# Output of a DFT surrogate for real and hypothetical materials

glassy Mg–B–Al–O (22.7 at.% Mg, 11.6 at.% B, 10.2 at.% Al and 55.5 at.% O) / ML-r²SCAN with HSE06's shift (remark: a learned potential made the glass; this method failed a lab check) / predicted Tauc-plot optical bandgap 5.41 eV
Lu3N2 in #167, (01-15)-oriented surface / ML-r2SCAN meta-GGA / work function 2.93 eV
AlCr(BO3)2 in R-3 / ML-r²SCAN+U / effective mass of electrons 4.6 mₑ
GaNi4Si in #26 / ML-r2SCAN meta-GGA / ΔHf -0.42 eV/atom
Se solute in Ru at 800 K / ML-r2SCAN meta-GGA / grain-boundary segregation free energy ΔG_seg -1.19 eV
Al(111)/Pd2Si(10−11) (Fe2P type) / ML-r²SCAN+rVV10 (remark: this method failed a lab check) / interface separation energy 2.45 J/m^2
Cl5F7Sr6 in #193 / ML-HSE06 hybrid DFT / predicted bandgap 7.35 eV
Ba2NiO6Te in #225 / ML-r²SCAN+U / shear modulus G 76 GPa
Cr9Mn2Sc in #123, (113)-oriented surface / ML-RPBE / energy of hydrogen adsorption with the revised Perdew–Burke–Ernzerhof (RPBE) functional -0.75 eV
crystalline Hf3AlC4 on amorphous HfO2 / ML-r2SCAN meta-GGA (remark: a learned potential made the glass; this method failed a lab check) / EWF 3.64 eV
FeO3Y in #33, (100)-oriented surface / ML-r2SCAN meta-GGA / surface energy γ 1.30 J/m^2
Ag3GaO5Si in #143, (10-10)-oriented surface / ML-r2SCAN meta-GGA / ΔE_H* (r2SCAN) -0.76 eV